# Predictions of a model fitted to DFT for possibly hypothetical materials

We ran ML-r2SCAN on Ga2LuY6 in #8 and found that its transverse sound speed is 2.26 km/s.
When N on O's site in Li2PdO2 in Immm is calculated with ML-HSE06 (remark: further charges may be stable), the transition level below conduction band (0/-1) is 1.09 eV.
When V2YLiO6 in #137 is calculated with ML-r2SCAN, the mean field temperature is 186 K.
When AgScSrSe2S in #63 is calculated with ML-r2SCAN, the electron mass (along c) is 1.69 m_e.
When KSrBiTeO6 in P-1 is calculated with ML-r2SCAN, the electron mass (along c) is 0.46 m_e.
When In0.1875Ga0.8125As0.0625P0.9375/Al0.125Ga0.875As0.625Sb0.375 on GaSb(001) is calculated with ML-HSE06 + spin-orbit coupling, the estimated second layer's gap is 0.395 eV.
We ran ML-r2SCAN on CoGa7As8 in #216 and found that its electron polaron binding is 9 meV.
We ran ML-r2SCAN on Au2RhMg3Ca3 in #189 and found that its states at the Fermi level is 0.431 per eV per atom.